# Output of a DFT surrogate (not calculations)

crystal, theory, remark, electron barrier [eV]
Hf3Te2(001) (I4/mmm)/SnO2(100) (P4_2/mnm) Schottky contact, ML-r²SCAN+rVV10 with HSE06 band edges, this method failed a lab check, -0.33
Fddd TiSi2(001) on P4/nmm ThOS(001), ML-r²SCAN+rVV10 with HSE06 band edges, this method failed a lab check, -0.24